At the ML-r²SCAN+rVV10 level, MgAlCdGeAs5 (Pmm2) shows a bulk modulus of 58 GPa.

At the ML-r²SCAN+rVV10 level, the Sn₂BaO₅(203) surface (Cmce) shows a VBM depth below vacuum of 5.85 eV.

At the ML-HSE06 on a learned potential's paths level, Si diffusion via vacancies in MoSiP₂S (P3m1) (ion charge: 3, path: the easiest) shows a barrier height for migration of 1.33 eV.

At the ML-r²SCANh level, NaTaO3 (P4/ncc) (remark: without LO-TO splitting) shows a highest phonon wavenumber at q = 0 (without LO–TO splitting) of 957 cm⁻¹.

According to ML-r²SCAN+rVV10, SnInSe₄ (I4̄2m) has a bulk modulus of 24.7 GPa.

At the ML-r²SCAN level, the Au(Cu) alloy at 500 K shows a ΔG_seg at grain boundaries of -0.14 eV.

At the ML-r²SCAN+rVV10 level, amorphous Hf65Zr21Ba14 oxynitride with 35% N (remark: a learned potential made the glass) shows a Young's modulus of elasticity of 124 GPa.

According to ML-r²SCAN+rVV10, the (01-12) surface of Ta7Cr (R-3m) has a vacuum work function of 4.22 eV.

According to ML-r²SCAN with HSE06's shift, AlSiBON glass (26.4 at.% Al, 13 at.% Si, 2.5 at.% B, 35.4 at.% O and 22.6 at.% N) (remark: a learned potential made the glass; this method failed a lab check) has a predicted Tauc bandgap Eg of 5.02 eV.

At the ML-r²SCAN+rVV10 level, amorphous As24In12Se38Te26 (remark: a learned potential made the glass) shows a formation energy relative to the pure elements of -0.12 eV atom⁻¹.

At the ML-r²SCAN with HSE06's shift level, Ta–Si–Te glass (33 at.% Ta, 11 at.% Si and 56 at.% Te) (remark: a learned potential made the glass; this method failed a lab check) shows a predicted Tauc bandgap Eg of 1.48 eV.

At the ML-GGA-PBEsol level, LaCaGe₃ (Fmmm) shows a ρ(300 K) of 83 uOhm cm.